Pt<sub>3</sub>RhLa<sub>2</sub>P<sub>4</sub> (P-4m2, #115) was studied in ML-r²SCAN, where its stiffness coefficient c<sub>11</sub> equals 219 GPa.

Within ML-r2SCAN+rVV10 and r2SCAN, Be3Zn2Hg3Se8 (Cm) is found to have a stiffness coefficient c<sub>11</sub> of 103 GPa.

Within ML-r²SCAN, InZrHf (I4mm, #107) is found to have a stiffness coefficient c<sub>11</sub> of 139 GPa.

InY<sub>3</sub>Ca<sub>4</sub>As<sub>4</sub> (Pnma, #62) was studied in ML-r2SCAN+rVV10, where its stiffness coefficient c<sub>11</sub> equals 102 GPa.

Within ML-r²SCAN, Al<sub>2</sub>Ru<sub>3</sub>IrZr<sub>3</sub> (P-62m, #189) is found to have a stiffness coefficient c<sub>11</sub> of 310 GPa.

Sn<sub>2</sub>Ca<sub>4</sub>As (I4/mmm, #139) was studied in ML-r²SCAN, where its stiffness coefficient c<sub>11</sub> equals 82 GPa.

Within ML-r2SCAN+rVV10, C16H20Cu2LiN2O22 (P-1) is found to have a stiffness coefficient c<sub>11</sub> of 35 GPa.

Ga<sub>14</sub>ScGe (P4/mmm, #123) was studied in ML-r²SCAN, where its stiffness coefficient c<sub>11</sub> equals 81 GPa.

PrCoSi (Pnma) was studied in ML-r²SCAN, where its stiffness coefficient c<sub>11</sub> equals 148 GPa.

Sn<sub>5</sub>Mn<sub>7</sub>Zr<sub>7</sub>As<sub>20</sub> (Pmma, #51) was studied in ML-r²SCAN, where its stiffness coefficient c<sub>11</sub> equals 144 GPa.

Ga<sub>2</sub>Mg<sub>6</sub>Si (C2/m, #12) was studied in ML-r²SCAN, where its stiffness coefficient c<sub>11</sub> equals 82 GPa.

Within ML-r2SCAN+rVV10, Se16O31 (P1) is found to have a stiffness coefficient c<sub>11</sub> of 56 GPa.

Within ML-r²SCAN, CdSrAs<sub>2</sub>O<sub>7</sub> (P-1, #2) is found to have a stiffness coefficient c<sub>11</sub> of 127 GPa.

Within ML-r²SCAN, Bi<sub>2</sub>MgZr<sub>6</sub> (P-62m, #189) is found to have a stiffness coefficient c<sub>11</sub> of 166 GPa.

Y2AsP (P4/mmm) was studied in ML-r2SCAN+rVV10, where its stiffness coefficient c<sub>11</sub> equals 180 GPa.

Within ML-r2SCAN+rVV10, As<sub>2</sub>O<sub>2</sub>Se (R3m, #160) is found to have a stiffness coefficient c<sub>11</sub> of 69 GPa.